Approximate values from a learned model for materials that may not exist.

Calculations on a neutral Nb vacancy in TaNb2Au [Ama2] (Nb-rich) with ML-r2SCAN+rVV10 yield a formation energy E_f of 2.5 eV.